Every entry in this file is a machine-learned estimate of what the listed functional would return, not a calculated or measured result. Some random noise has been added.

For a P_Si-Cl_C pair in 4H-SiC, the estimated HSE06 binding energy (positive if they attract) (between neutral defects) is 1.6 eV.
We consider a defect pair of a missing N atom and a Mo-on-N substitution in sinoite (Si2N2O), for which the estimated HSE06 complex binding energy (neutral pair from neutral constituents, energy cost of separating the pair) is 2.3 eV.
Evaluating the E_bind for neutral pair from neutral constituents (isolated defects minus complex) for the B-Nb pair (B_Al–Nb_i) in zinc-blende AlAs with estimated HSE06 gives 1.0 eV.
If you need the interstitial trapping energy (energy before capture minus energy after, neutral charge states throughout) for a monovacancy with four Si substituted in its first shell in diamond-cubic Ge (Fd-3m) after capturing the W interstitial, estimated HSE06 gives about 4.2 eV.
System: W (110) deposited over 9.2 S atoms per square nanometre on Mn5Si3-structured Ti5Si3 (10-10) (remark: this method has passed no lab check, and failed one on pairs that react); functional: estimated r²SCAN+rVV10; work of separation (relaxed, with the impurity staying on whichever surface gives the lower energy): about 1.24 J m-2.
In the case of Na at an interstitial site at the plane of contact between Sr5Ge3 and Si (110) (remark: an idealized interface), the bulk-to-interface transfer energy (dopant energy at the best interface site minus that in the semiconductor) from estimated r2SCAN is -1.5 eV.
Density functional theory with estimated r2SCAN puts the work of separation after relaxation for Pt (001) bonded to ZrO2 (001) (tetragonal zirconia type) with 13.9 atoms/nm² of O in between (remark: not checked against measurements) at 0.2 J m-2.
With estimated r2SCAN, the segregation energy (negative when the best interface site is more stable than a site inside the semiconductor) for an interstitial Ti atom at the buried interface of Cr-covered Si (001) (remark: an idealized interface) is -2.52 eV.
Estimated r²SCAN+rVV10 puts the relaxed separation work (lower of the values for leaving the impurity on the film or on the substrate) for the Bi (0001)-on-A-type sesquioxide-structured La2O3 (0001) interface carrying H impurities at 1.0e15 cm⁻² (remark: this method failed a lab check: a work of adhesion's change between two substrates) at 0.27 J m-2.
Estimated association energy (positive means attraction) for neutral pair from neutral constituents for a defect pair of a Be-on-Si substitution and a Ta interstitial defect in zincblende GeSi (chemically ordered alloy) (estimated HSE06): 2.1 eV.
Density functional theory with estimated r²SCAN+rVV10 puts the interfacial work of separation (both surfaces relaxed, impurity retained by the one that binds it more strongly) for a layer of Ni (111) on a substrate of TaN (001) (rock salt type) with 4.2 atoms of N per square nanometre sandwiched between them (remark: this method has passed no lab check, and failed one on pairs that react) at 3.5 J m-2.
Next is the vacancy-centred Zn4V cluster in diamond cubic Si (Fd-3m) with an interstitial Nb atom attached (remark: all defects neutral), where estimated HSE06 puts the interstitial-to-cluster binding energy at 2.13 eV.
System: the Ag (111)/rhenium diboride-structured ReB2 (11-20) stack with 0.60 ML of Si between the layers (remark: this method has passed no lab check, and failed one on pairs that react); functional: estimated r²SCAN+rVV10; work of separation (relaxed, with the impurity staying on whichever surface gives the lower energy): 1.8 J m-2.
Checked the estimated r2SCAN segregation energy (best interface site versus semiconductor bulk, negative values favour pile-up) for Al occupying one Si site at the plane of contact between Re and SiGe (110) (remark: an idealized interface) and got -1.0 eV.
In this work, the binding energy (positive if they attract) (between neutral defects) for a carbon–chromium defect pair (C_Ge–Cr_Si) in zinc blende SiGe (an ordered alloy) at the estimated HSE06 level is about 1.33 eV.
Applied to the dopant-decorated vacancy Zn2InV in diamond cubic Si (remark: all defects neutral), estimated HSE06 gives the total vacancy-dopant binding energy as 5.53 eV.
